Values estimated by a neural network for possibly hypothetical materials

- (110) CoTaLi2 surface [Fm-3m, No. 225]: ML-r²SCAN work function 3.4 eV
- (101) CuIn5Te8 surface [C2, No. 5]: ML-RPBE adsorption energy of H by RPBE 0.3 eV
- In4Bi2S9 [P6_3cm, No. 185]: ML-r²SCAN+rVV10 energy of formation -0.6 eV per atom
- NiZrSnO6 [Pna2_1, No. 33]: ML-r²SCAN+U hole mass 4 m_e
- amorphous SiO2/HfO2 with an oxide layer of 75% Na and 25% Ti: ML-r²SCAN (remark: a learned potential made the glass; this method failed a lab check; the HfO2 is largely crystalline) threshold shift -1.33 V
- BaSe3 [P-421m], O on Se's site, in the growth that favours it most: ML-r²SCAN+rVV10 with HSE06 band edges (remark: further charges may be stable) formation energy with Fermi level in mid gap 1.3 eV
- GaW on amorphous ZrO2 with 7 O/nm² between them: ML-r²SCAN (remark: a learned potential made the glass; this method failed a lab check) effective work function 4.4 eV
- Hf26.07Ta2.97Zr2.97La0.99O67 glass: ML-r²SCAN+rVV10 (remark: a learned potential made the glass) formation energy -3.7 eV/atom
- Ba2GeSe5 [Cm, No. 8]: ML-r²SCAN+rVV10 predicted band gap 1.0 eV
- LaAl0.75Y0.25O3/Ba0.5Sr0.5TiO3 on SrTiO3(001): an ML model of a dielectric-dependent hybrid+SOC (remark: this method failed a lab check) electron barrier from the first layer into the second -2.8 eV
- (10-13) BaGa2O4 surface [P6_3, No. 173], from the bulk band edges: ML-r²SCAN ionization potential 6.4 eV
- Hf30.2La7.6O42.9N19.3 glass: ML-r²SCAN+rVV10 (remark: a learned potential made the glass) density 9.0 g/cm³